# Properties predicted by machine learning

formula; symmetry; case; theory; defect formation energy [eV]
Ga₃MoZr; Pc; neutral vacant Ga site, Ga-rich chemical potentials; ML-DFT-r2SCAN; 1.58
CsBeNbSe4; I-4; neutral Nb vacancy, Nb-rich; ML-DFT-r2SCAN; 4.94
MnCu₂F₆; C2/m; neutral vacant F site, F-rich chemical potentials; ML-DFT-r2SCAN; 3.69
InHfTaO6; P42nm; neutral Ta vacancy, Ta-rich; ML-DFT-r2SCAN; 16.49
Gd3YO7; P-1; neutral Gd vacancy, Gd-rich; ML-DFT-r2SCAN; 12.78
Pd₆Sc₂Si; P6₃mc; neutral vacant Sc site, Sc-rich chemical potentials; ML-DFT-r2SCAN; 3.48
EuCu12; I4/mmm; neutral Eu vacancy, Eu-rich; ML-DFT-r2SCAN; 3.03
YFe2Ge2; I4/mmm; neutral Ge vacancy, Ge-rich; ML-DFT-r2SCAN; 2.57